Machine-learning estimates, not calculations

We ran ML-r2SCAN+rVV10 on a film of orthorhombic Cu3Ge (001) on cubic Au (100) and found that its work of separation W_sep is 2.3 J/m2.
We ran ML-r2SCAN+rVV10 on P-3m1 Co2AlSi2(0001) on P63/mmc Ti2AlN(0001) and found that its work of separation W_sep is 4.5 J/m2.
We ran ML-r2SCAN+rVV10 on a film of cubic LiGa (111) on orthorhombic PtGe2 (110) and found that its work of separation W_sep is 1.5 J/m2.
We ran ML-r2SCAN+rVV10 on a film of orthorhombic PdSi (111) on cubic GaN (110) (remark: this method failed a lab check: work of separation) and found that its work of separation W_sep is 2.4 J/m2.
When a film of cubic Na2Te (111) on tetragonal AgAlTe2 (110) is calculated with ML-r2SCAN+rVV10, the work of separation W_sep is 0.3 J/m2.
When a film of trigonal MgBe2N2 (0001) on orthorhombic SnS (100) is calculated with ML-r2SCAN+rVV10, the work of separation W_sep is 0.4 J/m2.
We ran ML-r2SCAN+rVV10 on F-43m SiC(100) on Ibam SiSe2(010) and found that its work of separation W_sep is 3 J/m2.
When CuPd (110) on top of C40-structured NbSi2 (11−21) is calculated with ML-r2SCAN+rVV10 (remark: this method has passed no lab check, and failed one on pairs that react), the work of separation W_sep is 3.7 J/m2.
We ran ML-r2SCAN+rVV10 on a film of tetragonal Ti5Te4 (110) on tetragonal Ca2ZnN2 (001) (remark: this method failed a lab check: work of separation) and found that its work of separation W_sep is 1 J/m2.
When a film of rhombohedral LaCuO3 (11-20) on tetragonal BiOF (001) is calculated with ML-r2SCAN+rVV10 (remark: this method failed a lab check: work of separation), the work of separation W_sep is 0.8 J/m2.
When P63/mmc InSe(0001) on P63/m LaBr3(10-10) is calculated with ML-r2SCAN+rVV10, the work of separation W_sep is 0.2 J/m2.
We ran ML-r2SCAN+rVV10 on a film of cubic MgAg (110) on tetragonal WSi2 (001) and found that its work of separation W_sep is 2.5 J/m2.
When a film of SnSe (100) (Pnma) on rhombohedral GeSb2Te4 (0001) is calculated with ML-r2SCAN+rVV10, the work of separation W_sep is 0.3 J/m2.
When a film of rhombohedral ZnTiO3 (0001) on rhombohedral LiRhO2 (0001) is calculated with ML-r2SCAN+rVV10, the work of separation W_sep is 1.6 J/m2.
When I-42d CuGaS2(110) on Fm-3m CaF2(111) is calculated with ML-r2SCAN+rVV10, the work of separation W_sep is 0.3 J/m2.
When a film of tetragonal NbP (101) on TaN (11-20) (P-6m2) is calculated with ML-r2SCAN+rVV10, the work of separation W_sep is 3.2 J/m2.
We ran ML-r2SCAN+rVV10 on a film of cubic YPd3 (100) on tetragonal Mo3B2 (201) and found that its work of separation W_sep is 3.7 J/m2.
We ran ML-r2SCAN+rVV10 on R-3m MoB2(10-14) on Pm-3m MgPd(111) and found that its work of separation W_sep is 2.8 J/m2.
When a film of hexagonal YCo5 (0001) on cubic SmRh (100) is calculated with ML-r2SCAN+rVV10, the work of separation W_sep is 4.2 J/m2.
When Co (0001) on top of rock salt-structured TiC (001) is calculated with ML-r2SCAN+rVV10 (remark: this method has passed no lab check, and failed one on pairs that react), the work of separation W_sep is 3.3 J/m2.
When a film of cubic Nb (100) on rhombohedral GeTe (11-20) is calculated with ML-r2SCAN+rVV10 (remark: this method failed a lab check: work of separation), the work of separation W_sep is 3.2 J/m2.
When a film of cubic Mo (110) on hexagonal ScB2 (0001) is calculated with ML-r2SCAN+rVV10, the work of separation W_sep is 6.1 J/m2.
We ran ML-r2SCAN+rVV10 on a film of monoclinic Co2Al9 (011) on cubic CoAl (100) and found that its work of separation W_sep is 5.7 J/m2.
When a film of cubic ScAl3 (100) on orthorhombic BiCuS2 (001) is calculated with ML-r2SCAN+rVV10 (remark: this method failed a lab check: work of separation), the work of separation W_sep is 1.7 J/m2.